# Properties predicted by machine learning for known or invented materials (not calculations)

[ML-r2SCAN+rVV10] vanadium(110) on top of platinum(111) (remark: this method failed a lab check): work of separation = 6.3 J/m²
[ML-r2SCAN+rVV10] amorphous Zr61Sc39 oxide (remark: a learned potential made the glass): density = 4.9 g/cm³
[ML-r2SCAN with HSE06 band edges] Be2Fe on AlN(000-1) (remark: this method failed a lab check): electron barrier = 2.1 eV
[ML-r2SCAN with HSE06's shift] melt-quenched amorphous SiO₂-Bi₂O₃-Ga₂O₃ (molar ratio 78:14:7.9) (remark: a learned potential made the glass; this method failed a lab check): estimated Tauc gap = 4.6 eV
[ML-DFT-r2SCAN] Rh₁₀Ni₂Fe₉Ta₃ (Fdd2), neutral Rh monovacancy, Rh-rich: formation energy = 1.7 eV
[ML-r2SCAN+rVV10] bilayer HgCr2Se4 (remark: this method failed a lab check): work of separation = 0.36 J/m²
[ML-DFT-HSE06] NiWSe2Cl2 (P3m1): estimated band gap = 1.2 eV
[ML-r2SCAN+rVV10] Ti2AlGaSe6 (R-3m): formation energy = -1.0 eV/atom